Surrogate-model predictions

3C-SiC, Ti interstitial migration, triply positive
functional: surrogate r²SCAN
migration barrier: 2.59 eV

GaN, vacancy-assisted diffusion of substitutional Ta on Ga sites, singly negative
functional: ML-estimated r²SCAN
migration barrier: 2.64 eV

wurtzite BeO, In interstitial migration, triply positive
functional: surrogate r²SCAN
migration barrier: 1.72 eV

orthorhombic Si2N2O, Ag interstitial migration, doubly positive
functional: estimated r²SCAN
migration barrier: 0.65 eV

CdTe, Sb interstitial migration, net charge 0
functional: estimated HSE
migration barrier: 0.56 eV